Machine-learning estimates for materials that may not exist:

Calculations on Al5Ga5Ge2Sb6Te2 (C2/m, No. 12) with ML-hybrid DFT (HSE06) yield an ε_inf of 11.
Calculations on C10H6ClNO (P21/c) with ML-DFT (r2SCAN) yield an ε_inf of 3.3.